Estimates for ideal, clean interfaces

Task: estimate the surrogate r2SCAN+rVV10 result for the Cu3Au (111) [Pm-3m]/Ti2AlC (0001) [P63/mmc] interface.
Answer: work of separation 4.1 J/m²

Q: What does surrogate r2SCAN+rVV10 give for the Na2HgO2 (001) [I4/mmm]/ScAuSn (100) [F-43m] interface?
A: The work of separation is 0.5 J/m².